Estimates, from a fitted model

compound | ML-estimated static dielectric constant ε_s
Rb2TeO2Ag4·2H2O: 10
MgHfN2: 37
Ba1.77La0.23RhO4: 21
Fe2S3O9: 6.8
LaNb3Cu3O12: 41
Ba2TbNbCe0.0126In0.0054O6.036: 41
PtY2CdO5 [P4/mbm, tetragonal]: 19